Estimates, from a fitted model

# ML-estimated bandgap [eV]; ML-estimated point of fusion [kelvins]
Zn1.47Cd1.53P2: 0.97, 1200
EuNd2CaO5: 2.61, 2300
Ba10Cu2Ge4S19: 2.44, 1500
Ba3Ce3(Na3O7)2: 3.24, 1600
Nb2CuPS10: 1.49, 950
ZnInAlS4: 3.46, 1400
AgK3S8Sn3: 2.25, 900
EuScAuS3: 1.65, 1500
Cd0.94In0.06S: 2.46, 1600
InAlS3 (P61): 2.95, 1300
Rb1.45Cs0.55MgC2O6: 6.37, 980
Br0.05Te0.95: 0.47, 660
RbCeCdSe3: 2.32, 1400
SrCdSnSe4: 2.08, 1200
Sm4Ta8Bi2O29: 3.59, 1900
Ag1.95Zn1.1Sn0.24Si0.72Se4: 1.94, 1100
CuCo2O3.49Se0.51: 2.06, 1300
K3Ga3Sn7Se20: 1.96, 930
Li2MnSn2S6: 1.68, 1000
Na3TaSe4: 2.51, 990
LiTcO4: 3.22, 720
Sr2BNbO6 (I4/m, No. 87): 3.75, 2000
I0.06Ga0.94Cl3: 4.72, 360